# ML estimates for materials that may not exist (not simulated directly)

ML-r2SCAN shifted to the HSE06 gap gives rubidium tetraperoxoniobate (Rb3Nb(O2)4) (I-42m) an ideal solar cell efficiency for a 0.5 μm thick absorber with direct absorption only of 0.0 %.
ML-r2SCAN shifted to the HSE06 gap + SOC predicts that Al7InGa16P8Se24 (Cm) has an ideal solar cell efficiency for a 0.5 μm thick absorber with direct absorption only of 14.6 %.
ML-r2SCAN+U shifted to the HSE06 gap gives V3Ni2OF15 (P-6) an ideal solar cell efficiency for a 0.5 μm thick absorber with direct absorption only of 0.6 %.
ML-r2SCAN shifted to the HSE06 gap gives Li2HfMgBi2O8 (P-1) an ideal solar cell efficiency for a 0.5 μm thick absorber with direct absorption only of 11.8 %.